Rough figures, taken from calculations and perturbed at random

At the approximate r2SCAN level, interstitial Sn [+2] in BAs (F-43m) (zinc-blende) (remark: r2SCAN's barrier changed by +1.13 eV from the smaller supercell to the larger, so it may not be converged in the cell's size; In r2SCAN the search met a form with two or more host atoms on other elements' sites, 2.9 eV under the path's top) shows a hopping barrier for long-range diffusion (in all three dimensions) of 2.95 eV. According to approximate HSE06, the 1NN complex of N at a site normally held by O with P at a site normally held by Si in alpha-quartz SiO2 (P3221) has a binding energy, neutral complex from neutral partners of 4.93 eV. According to approximate r2SCAN, Mo_int, q = 0 in ZnTe (F-43m) (zinc-blende) (remark: The search reached its limit of time before it had tried every likely hop, so a lower path is likelier than usual; At the highest saddle the closed shell isn't the lowest electronic state; If the spin changes on the way, to 4 unpaired electrons, the barrier in r2SCAN could be as low as 0.58 eV; If the spin changes on the way, to 4 unpaired electrons, the barrier in HSE06 could be as low as 0.59 eV; If the spin changes on the way, to 2 unpaired electrons, the barrier in r2SCAN in the smaller cell could be as low as 1.16 eV) has a migration enthalpy (in all three dimensions) of 2.16 eV. At the approximate HSE06 level, N on the O sublattice as a nearest neighbour of the Ti_Hf substitutional defect in hafnon, HfSiO4 (remark: N_O–Ti_Hf(+5) may not be converged; the host may rearrange around N_O–Ti_Hf(+5); N_O(+5) may not be converged; the host may rearrange around N_O(+5)) shows a binding energy at E_F = the valence band's top of 0.34 eV. At the approximate HSE06 level, a vacancy of Ge next to a vacancy of Si in zinc-blende SiGe (an ordered alloy) (remark: v_Ge–v_Si(0) can rearrange into a lower defect; v_Ge–v_Si can rearrange into a lower defect; v_Ge(0) can rearrange into a lower defect) shows a binding energy for all-neutral constituents of 2.04 eV. According to approximate HSE06, the nearest-neighbour pair of the Al_Ga substitutional defect and Al at a site normally held by Ga in crystalline InGaZnO4, with Ga and Zn ordered in rows has a binding energy (positive if they attract) (Al_Ga(0) + Al_Ga(0) → Al_Ga–Al_Ga(0)) of 0.37 eV. At the approximate HSE06 level, the N_O-Zr_Sc pair in bixbyite Sc2O3 shows an energy gain upon N_O(-1) + Zr_Sc(-1) → N_O–Zr_Sc(-2) of 0.26 eV. According to approximate HSE06, substitutional P on the S site immediately neighbouring substitutional Ta on the Mo site in bulk 2H-MoS2 has an energy of the 0/-1 transition above the valence band top of 0.34 eV. According to approximate HSE06, B on Si's site next to interstitial C in diamond cubic Si (Fd-3m) has a ε(+1/0) referenced to the valence band edge of 0.31 eV. At the approximate r2SCAN level, interstitially diffusing Zn with charge 0 in La2O3 (hexagonal) shows a rate-limiting migration barrier (within the (0 0 1) plane) of 1.08 eV. At the approximate HSE06 level, a vacancy on the Ga site beside an O_N substitution in wurtzite GaN shows a binding energy (positive if they attract) (between neutral defects) of 3.28 eV. According to approximate HSE06, a single C atom replacing O adjacent to a single In atom replacing Ga in monoclinic Ga2O3 (remark: C_O–In_Ga(+4) may not be converged; C_O(+5) may not be converged) has an equilibrium binding energy at the host's own trapped hole's level of -0.72 eV. At the approximate HSE06 level, the Hf_Al-Mg_Al complex in wurtzite AlN (P63mc) shows a complex binding energy for total charge 0 of 0.59 eV. According to approximate HSE06, a vacancy left by a missing O atom and a single Al atom replacing Hf on neighbouring sites in polar orthorhombic HfO2 has a transition level for -1/-3 relative to the VBM of 5.79 eV. According to approximate HSE06, a complex of F replacing an O atom and a H interstitial in wurtzite BeO has a ε(0/-2) − E_V of 8.54 eV. According to approximate HSE06, the F_O-Ta_Hf complex in HfZrO4 (Pc) (an ordered alloy) (remark: F_O–Ta_Hf(-6) may not be converged; some electrons of F_O–Ta_Hf(-6) may be the host's own) has a transition level for -2/-6 relative to the VBM of 5.32 eV.